Estimates, from a fitted model

Columns: ML-estimated formation enthalpy [eV/at.]; ML-estimated melting point [K]
Cd2N6: 0.53 659
Ho5Mg24 (I-43m): -0.05 973
TmReMo3Pb10O24: -1.72 1205
Gd2B5F21: -3.48 620
Zn3SmAs2P: -0.70 1449
NiTcO3: -1.53 1791
AsTb2: -1.20 2156
YSmSe2O7: -2.40 1357
TiOs2Br: -0.35 1804
Cs2NaCrCl6: -2.00 958
AuIrY3Ca2O10: -2.75 1841
Sn3Sr2O8: -2.42 2105
iodine trifluoride (IF3): -1.33 355
hexagonal ZrSb (P63/mmc, no. 194): -0.90 1992
Cu2P8S3Br2: -0.28 727
orthorhombic Ta2S5 (P212121, no. 19): -1.00 1369
cesium hexafluorostannate (Cs2SnF6): -2.98 921
AsClO: -1.09 422
hexagonal Hg2Ba (P6/mmm, no. 191): -0.54 943
Ta0.95Re0.05: -0.05 2980
cadmium nitride (Cd3N2): 0.25 1177
Ce2Br5: -2.24 1047
Li2KP3O9: -2.59 964
Al2GeO5: -2.93 1983